Q: What does ML-r2SCAN with HSE06 band edges give for FeSn on AlGaN2(0001) (remark: this method failed a lab check)?
A: The electron barrier is 1.50 eV.

Q: What does ML-r2SCAN+rVV10 give for a-Ta$_{0.41}$Zr$_{0.39}$Si$_{0.2}$O$_{1.86}$N$_{0.23}$ (remark: a learned potential made the glass)?
A: The density is 6.11 g/cm³.

Q: What does ML-r2SCAN on a learned potential's paths give for Mg migration by the vacancy mechanism in Mg3V2O8 [Cmce] (charge: 2, path: the easiest)?
A: The migration barrier is 1.12 eV.

Task: estimate the ML-r2SCAN+rVV10 result for a (103) slab of PdK$_{2}$Cl$_{4}$ [No. 123] (from the bulk band edges).
Answer: ionization energy 5.89 eV